Output of a DFT surrogate (not calculations).

ML-r2SCAN gives ordered HfGe$_{0.5}$Si$_{1.5}$ (I$\bar{4}$m2) a luminous transmittance T$_{lum}$ for a 10 nm thin film of 18.7 %.